Machine-learning estimates, not calculations

{"compound": "2H-AlN", "system": "As atom occupying an Al site next to Mg replacing an Al atom", "method": "estimated HSE06", "fixed-charge binding energy (q = -3) [eV]": -0.72}
{"compound": "cubic BN", "system": "complex of substitutional F on the N sublattice and Si on the B site", "method": "ML-estimated HSE06", "remark": "shallow levels aren't counted", "transition level above valence band (+2/+1) [eV]": 2.15}
{"compound": "c-silicon", "system": "vanadium interstitial defect neighboring a substitutional N impurity", "method": "ML-predicted HSE06", "Eb for n-type limit, EF = Ec (positive means attraction) [eV]": 2.1}
{"compound": "cubic Sc2O3", "space_group": "Ia-3", "system": "Cl interstitial adjacent to Li on the Sc sublattice", "method": "ML-HSE06", "binding energy (positive if they attract) (Li_Sc(+1) + Cl_i(+1) → Li_Sc–Cl_i(+2)) [eV]": 1.34}
{"compound": "Hf0.5Zr0.5O2 in hafnia's polar orthorhombic form, with Hf and Zr in alternate (001) planes", "system": "Be_Hf-Cu_Hf complex", "method": "estimated HSE06", "remark": "shallow levels aren't counted", "thermodynamic charge transition level (-4/-5) from the valence band [eV]": 3.28}
{"compound": "3C-SiC", "space_group": "F-43m", "system": "one Cl atom in place of a host C atom adjacent to N substituting for C", "method": "estimated HSE06", "binding energy (positive if they attract) (Cl_C(+1) + N_C(+1) → Cl_C–N_C(+2)) [eV]": -0.22}
{"compound": "zinc-blende CdTe", "system": "nearest-neighbour configuration of the V_Te defect and Se at a site normally held by Te", "method": "ML-predicted HSE06", "pair binding energy for a Fermi level at the valence band's top [eV]": 0.06}
{"compound": "bixbyite Y2O3", "system": "Ca on Y's site next to Li on Y's site", "method": "ML-HSE06", "remark": "shallow levels aren't counted", "transition level above valence band (-1/-2) [eV]": 1.68}